Task: estimate the ML-HSE result for a (001) slab of CaBrF (calcium bromide fluoride) [P4/nmm] (from the bulk band edges).
Answer: ionization potential 8.3 eV

Task: estimate the ML-HSE result for a (11-23) slab of calcium hafnium oxide (Ca₂Hf₇O₁₆) [R-3] (from the bulk band edges).
Answer: ionization potential 7.5 eV

Task: estimate the ML-HSE result for a (100) slab of zinc cobalt palladium oxide (Zn₂CoPd₂O₇) [P-42₁m] (from the bulk band edges).
Answer: ionization potential 6.9 eV

Task: estimate the ML-r²SCAN result for CuGa₃P₂Se₂(112) surface [P-4m2] (from the bulk band edges).
Answer: ionization potential 4.9 eV

Task: estimate the ML-r2SCAN+rVV10 result for the (0001) surface of BS [R-3m] (from the bulk band edges).
Answer: ionization potential 5.4 eV

Q: What does ML-r2SCAN+U give for a (010) slab of calcium lutetium tungsten oxide (Ca₂LuWO₆) [P2₁/c] (from the bulk band edges)?
A: The ionization potential is 4.0 eV.

Task: estimate the ML-HSE result for the (101) surface of BaIn2As2 [P2/m] (from the bulk band edges).
Answer: ionization potential 3.3 eV

Task: estimate the ML-HSE result for GdCdTiSbO₇(001) surface [Imma] (from the bulk band edges).
Answer: ionization potential 7.1 eV

Q: What does ML-HSE give for a (10-14) slab of potassium yttrium telluride (KYTe₂) [R-3m] (from the bulk band edges)?
A: The ionization potential is 4.9 eV.

Q: What does ML-HSE give for a (100) slab of V₂O₅ (vanadia) [C2/m] (from the bulk band edges)?
A: The ionization potential is 9.6 eV.

Q: What does ML-r²SCAN give for SrPdSO₆(11-22) surface [P312] (from the bulk band edges)?
A: The ionization potential is 6.8 eV.

Q: What does ML-r²SCAN give for CuSbAsO₆(110) surface [P-1] (from the bulk band edges)?
A: The ionization potential is 7.5 eV.

Q: What does ML-HSE give for a (116) slab of lanthanum scandium indium oxide (La₂ScInO₆) [I-4m2] (from the bulk band edges)?
A: The ionization potential is 6.5 eV.

Task: estimate the ML-r²SCAN result for a (110) slab of NdAsO₄ (neodymium(III) arsenate) [I4₁/amd] (from the bulk band edges) (remark: 4f levels left out).
Answer: ionization potential 8.1 eV

Task: estimate the ML-HSE result for NiMn(PO₄)₂(10-1) surface [P2₁/m] (from the bulk band edges).
Answer: ionization potential 9.0 eV

Task: estimate the ML-HSE result for Ga₂GeO₅(170) surface [Cmcm] (from the bulk band edges).
Answer: ionization potential 8.7 eV